Surrogate-model predictions

Q: What does estimated HSE06 give for the Cd_Ga-Si_N complex in wurtzite GaN (space group P63mc)?
A: The binding energy (positive if they attract) (Cd_Ga(-1) + Si_N(+1) → Cd_Ga–Si_N(0)) is 0.92 eV.

Q: What does estimated HSE06 give for In on Zr's site next to Nb on Zr's site in monoclinic ZrO2?
A: The binding energy (positive if they attract) (In_Zr(-1) + Nb_Zr(-1) → In_Zr–Nb_Zr(-2)) is -0.13 eV.

Task: estimate the ML-predicted HSE06 result for a single Ta atom replacing Al in the first coordination shell of Ga occupying one Al site in alpha-Al2O3 (space group R-3c).
Answer: complex binding energy for total charge -2 0.97 eV

Q: What does ML-predicted HSE06 give for the Ni_Hf-Si_Hf pair in monoclinic HfO2?
A: The binding energy of the -5 complex is -0.46 eV.

Q: What does surrogate HSE06 give for the Hf_Sc-Ti_Sc complex in cubic Sc2O3 (space group Ia-3)?
A: The energy gain upon Hf_Sc(+1) + Ti_Sc(0) → Hf_Sc–Ti_Sc(+1) is 0.09 eV.

Q: What does estimated HSE06 give for interstitial K next to interstitial Ni in C (space group Fd-3m)?
A: The binding energy (positive if they attract) (between neutral defects) is 2.49 eV.

Q: What does ML-predicted HSE06 give for a nearest-neighbor pair of a Co interstitial and As at a Si site in c-Si?
A: The binding energy in the neutral charge state is 0.22 eV.

Task: estimate the estimated HSE06 result for the O_i defect and substitutional Be on the In site side by side in bixbyite In2O3.
Answer: charge-neutral pair binding energy 1.43 eV

Q: What does ML-predicted HSE06 give for Cl on Si's site next to Ga on Si's site in 4H-SiC?
A: The binding energy with the Fermi level at the conduction band's bottom is -0.14 eV.

Task: estimate the surrogate HSE06 result for S in place of one O atom next to Te on the O site in alpha-quartz SiO2 (space group P3221).
Answer: binding energy associated with S_O(+1) + Te_O(+1) → S_O–Te_O(+2) 1.17 eV

Q: What does ML-estimated HSE06 hybrid DFT give for the vanadium interstitial paired with silicon-site hafnium in β-Si3N4 (space group #176)?
A: The binding energy E_b ((Hf_Si–vanadium_i)^2+ from Hf_Si^0 + vanadium_i^2+, positive means attraction) is 0.34 eV.

Q: What does ML-predicted HSE06 give for F on O's site next to interstitial Fe in beta-Ga2O3?
A: The binding energy (positive if they attract) (F_O(+1) + Fe_i(+1) → F_O–Fe_i(+2)) is -0.45 eV.